Machine-learning estimates, not calculations

film of trigonal La2O3 (0001) on BaF2 (111)
functional: ML-r2SCAN+rVV10
interface separation energy: 0.51 J/m^2

P63/mmc Co(0001) on P63/mcm Nb5N6(0001)
functional: ML-r2SCAN+rVV10
interface separation energy: 2.56 J/m^2

P4/nmm AcOCl(001) on Pnnm CaBr2(010)
functional: ML-r2SCAN+rVV10
interface separation energy: 0.5 J/m^2

Pm-3m LaZn(110) on Pnma Cr3C2(001)
functional: ML-r2SCAN+rVV10
interface separation energy: 3.25 J/m^2

film of YScO3 (001) on MgB7 (010)
functional: ML-r2SCAN+rVV10
interface separation energy: 1.8 J/m^2

film of LuRh2 (100) on Ni2Ge (100)
functional: ML-r2SCAN+rVV10
interface separation energy: 3.36 J/m^2

film of CaMoO4 (001) on TaON (100)
functional: ML-r2SCAN+rVV10
interface separation energy: 1.85 J/m^2

film of NiSi2 (111) on Hf5Si3 (0001)
functional: ML-r2SCAN+rVV10
interface separation energy: 3.33 J/m^2

film of ScSi (111) on Au (110)
functional: ML-r2SCAN+rVV10
interface separation energy: 2.54 J/m^2

Pnnm NiSb2(010) on R-3m NaYS2(0001)
functional: ML-r2SCAN+rVV10
remark: this method failed a lab check: work of separation
interface separation energy: 0.4 J/m^2

film of CoPt (001) on RuSb2 (110)
functional: ML-r2SCAN+rVV10
remark: this method failed a lab check: work of separation
interface separation energy: 2.64 J/m^2

film of GdNbO4 (110) on Ba3Nb2O8 (01-12)
functional: ML-r2SCAN+rVV10
interface separation energy: 1.31 J/m^2

film of Cr2AlC (0001) on Sr3V2O8 (0001)
functional: ML-r2SCAN+rVV10
remark: this method failed a lab check: work of separation
interface separation energy: 0.57 J/m^2

film of LaP (100) on monoclinic Ga2O3 (100)
functional: ML-r2SCAN+rVV10
interface separation energy: 0.64 J/m^2

film of Li2O (111) on LiO (0001)
functional: ML-r2SCAN+rVV10
interface separation energy: 1.38 J/m^2

P6/mmm HfB2(10-11) on R-3m PdCoO2(01-12)
functional: ML-r2SCAN+rVV10
interface separation energy: 2.81 J/m^2

Cu (001)/RhSi (110) stack
functional: ML-r2SCAN+rVV10
remark: this method has passed no lab check, and failed one on pairs that react
work of interfacial separation per unit area: 2.94 J/m^2

film of tetragonal BaTiO3 (100) on rhombohedral MoS2 (0001)
functional: ML-r2SCAN+rVV10
interface separation energy: 0.66 J/m^2

film of Fe (110) on CuGaO2 (11-20)
functional: ML-r2SCAN+rVV10
remark: this method failed a lab check: work of separation
interface separation energy: 1.87 J/m^2

Pnma LaYO3(001) on P21/c NdSe2(100)
functional: ML-r2SCAN+rVV10
interface separation energy: 1.15 J/m^2

film of PdGe (111) on Cu3Sn (021)
functional: ML-r2SCAN+rVV10
interface separation energy: 2.25 J/m^2

film of Co2FeAl (111) on TiRu (110)
functional: ML-r2SCAN+rVV10
interface separation energy: 4.33 J/m^2

film of cubic GaN (110) on SrMg2As2 (10-11)
functional: ML-r2SCAN+rVV10
interface separation energy: 0.99 J/m^2

film of Pd (110) on MgTa2O6 (101)
functional: ML-r2SCAN+rVV10
remark: this method failed a lab check: work of separation
interface separation energy: 1.02 J/m^2